Properties predicted by machine learning:

formula, symmetry, functional, predicted E_gap [eV]
ordered Ag5Te0.5S3.5As, Imm2, ML-r2SCAN+rVV10, 0.6